InMgAl₁₁O₁₉ [P6₃mc]; ML-DFT-r2SCAN; predicted gap slope with log volume -8.28 eV
EuHP₄S₁₂ [P1̄]; ML-DFT-r2SCAN; predicted gap slope with log volume -0.44 eV
Mg2Si2NP3 [C2]; ML-DFT-r2SCAN; predicted gap slope with log volume 2.16 eV
YGa2AlO6 [C2/c]; ML-DFT-r2SCAN; predicted gap slope with log volume -5.20 eV
Mg₂Cu₃Re₂TeO₁₄ [P1]; ML-r²SCAN+U; predicted gap slope with log volume 0.93 eV
Ni₂LaSbO₆ [P2₁/c]; ML-DFT-r2SCAN; predicted gap slope with log volume -1.99 eV
CaSrO2 [R-3m]; ML-DFT-r2SCAN; predicted gap slope with log volume 0.96 eV
SrCd5Sb4 [I4/m]; ML-r²SCAN+rVV10; predicted gap slope with log volume -0.10 eV
YSnSbO6 [P-31c]; ML-DFT-r2SCAN; predicted gap slope with log volume -6.75 eV
RaLu₂F₈ [C2/m]; ML-DFT-r2SCAN; predicted gap slope with log volume -4.75 eV
ordered Hf₀.₅Ti₀.₅O₂ [Cmmm]; ML-DFT-r2SCAN; predicted gap slope with log volume -3.08 eV
CrBiO5 [C2/c]; ML-r²SCAN+U; predicted gap slope with log volume -0.53 eV
HfCo2O2F6 [P1]; ML-r²SCAN+U; predicted gap slope with log volume 0.25 eV
KSrH3 [Pm-3m]; ML-DFT-r2SCAN; predicted gap slope with log volume 0.57 eV
V₂Si₃Te₃O₁₄ [P1̄]; ML-r²SCAN+U; predicted gap slope with log volume 1.14 eV
NaY₅S₈ [F4̄3m]; ML-DFT-r2SCAN; predicted gap slope with log volume 1.27 eV
Ag₂CrSe₂(PSe₄) [C2/m]; ML-r²SCAN+U; predicted gap slope with log volume 0.84 eV
Ba₆Ce₃MoW₂O₁₈ [P2₁/c]; ML-r²SCAN+U; predicted gap slope with log volume 1.17 eV
KTi₃O(PO₄)(P₂O₇)₂ [Cm]; ML-DFT-r2SCAN; predicted gap slope with log volume -3.50 eV
Ba3In2TeO9 [R32]; ML-DFT-r2SCAN; predicted gap slope with log volume -6.91 eV
Gd6IrO12 [R-3]; ML-DFT-r2SCAN; predicted gap slope with log volume 1.66 eV
KScSe₂ [R3̄m]; ML-DFT-r2SCAN; predicted gap slope with log volume 1.90 eV
Ra₂NiF₆ [I4/mmm]; ML-r²SCAN+U+rVV10; predicted gap slope with log volume 0.00 eV
CaTh(AsO4)2 [C2/m]; ML-DFT-r2SCAN; predicted gap slope with log volume -2.24 eV